Predictions of a model fitted to DFT for known or invented materials.

Formula & Symmetry & Method & Spectral reflectance R(λ) at 550 nm [%] \\
\hline
Pd₈SnAs₂ & Immm & ML-r2SCAN meta-GGA & 56.5 \\
HfTi₂Ga₉ & P4/mmm & ML-r2SCAN meta-GGA & 54.4 \\
Sc₄Ir₇Zn₆ & Im-3m & ML-r2SCAN meta-GGA & 55.4 \\
MgPd₈Te₂ & C2/m & ML-r2SCAN meta-GGA & 56.4 \\
Lu₆PtGe₂Si₈ & P4/nmm & ML-r2SCAN meta-GGA & 53.7 \\
Sc4NiAu2Ga & R-3m & ML-r2SCAN meta-GGA & 39.0 \\
NbPdAs2 & P4/nmm & ML-r2SCAN meta-GGA & 55.7 \\
Y₈PdSe₃S₄ & R-3m & ML-r2SCAN meta-GGA & 39.4 \\
Sc₄AgIn₃ & Pccn & ML-r2SCAN meta-GGA & 49.1 \\
Ni2CoGa & P4mm & ML-r2SCAN meta-GGA & 60.3 \\
Y₁₇Ge₃Te₁₀As₄ & I-4m2 & ML-r2SCAN meta-GGA & 29.5 \\
Ca₂ZnIn & Amm2 & ML-r2SCAN meta-GGA & 62.5 \\
Ti2GeAg3 & Pmmn & ML-r2SCAN meta-GGA & 53.5 \\
Sr₃Pd₇Si₂ & R-3m & ML-r2SCAN meta-GGA & 52.2 \\
Sc3Si & Pm-3m & ML-r2SCAN meta-GGA & 47.8 \\
BaY₂Ga₆ & P6/mmm & ML-r2SCAN meta-GGA & 41.4 \\
Ca₃Pd₁₂Hg & P4/mmm & ML-r2SCAN meta-GGA & 52.1 \\
ZrV5O5 & C2/m & ML-r2SCAN meta-GGA & 42.9 \\
Co₄CuSi₄ & C2/m & ML-r2SCAN meta-GGA & 45.3 \\
Ag₂Cu₅ & C2/m & ML-r2SCAN meta-GGA & 69.5 \\
CaPdAuSn & F-43m & ML-r2SCAN meta-GGA & 68.4 \\
Sc₂Mg₂Ta & P3 & ML-r2SCAN meta-GGA & 62.1 \\
Sr₂CuIn & P4/mmm & ML-r2SCAN meta-GGA & 53.0 \\
Ba2SrSb6Rh3Au3 & C222 & ML-r²SCAN+rVV10 & 45.0 \\
Ca₂Mg₂In₁₅Sn & I4mm & ML-r2SCAN meta-GGA & 83.8 \\
La₄SiPoSe₂ & P2/m & ML-r²SCAN+rVV10 & 26.2 \\
Mn₃CoGe₄Pt₄Rh₄ & F-43m & ML-r2SCAN meta-GGA & 48.3 \\
Ba8Mg3TiGa4 & P21/m & ML-r2SCAN meta-GGA & 52.9 \\
YNi₂Zn & Fm-3m & ML-r2SCAN meta-GGA & 55.6 \\
Ba₂Zr₂Mg₃ & R-3m & ML-r2SCAN meta-GGA & 53.6 \\
ZrSi₂GaGe & Imm2 & ML-r2SCAN meta-GGA & 59.0 \\
Y₄GaS₂ & Cmcm & ML-r²SCAN+rVV10 & 40.7 \\